Machine-learning estimates, not calculations

Fm-3m LaTe(100) on P4/mmm CuAu(101) was studied in estimated r2SCAN+rVV10, where its work of separation equals 1.8 J/m².
Within estimated r2SCAN+rVV10, Sr (001) on MoB (110) (remark: this method has passed no lab check, and failed one on pairs that react) is found to have a work of separation of 1.9 J/m².